{"formula": "I4/mcm Nb5Si3(110) on F-43m InP(111)B", "xc": "ML-r2SCAN+rVV10", "remark": "this method failed a lab check", "work of separation (WoS) [J m-2]": 3.28}
{"formula": "CrB4 (100)/orthorhombic Cu2GeS3 (110) interface", "xc": "ML-r2SCAN+rVV10", "remark": "this method failed a lab check", "work of separation (WoS) [J m-2]": 2.86}
{"formula": "PbZrO3 (100)/WSe2 (0001) interface, fit 2", "xc": "ML-r2SCAN+rVV10", "remark": "this method failed a lab check", "work of separation (WoS) [J m-2]": 0.28}
{"formula": "P21 Te2O5(10-1) on Fm-3m Rb2O(110), fit 3", "xc": "ML-r2SCAN+rVV10", "remark": "this method failed a lab check", "work of separation (WoS) [J m-2]": 1.56}
{"formula": "Fm-3m NiSi2(111) on Cmcm Gd3NbO7(111)", "xc": "ML-r2SCAN+rVV10", "remark": "this method failed a lab check", "work of separation (WoS) [J m-2]": 1.56}
{"formula": "KMgF3 (100)/ZnF2 (100) interface", "xc": "ML-r2SCAN+rVV10", "remark": "this method failed a lab check", "work of separation (WoS) [J m-2]": 0.65}
{"formula": "Ti2GaC (0001)/InGaN2 (100) [wurtzite (11-20)] interface, fit 2", "xc": "ML-r2SCAN+rVV10", "remark": "this method failed a lab check", "work of separation (WoS) [J m-2]": 4.20}
{"formula": "AlN (11-20)/Sr3Ti2O7 (001) interface", "xc": "ML-r2SCAN+rVV10", "remark": "this method failed a lab check", "work of separation (WoS) [J m-2]": 2.14}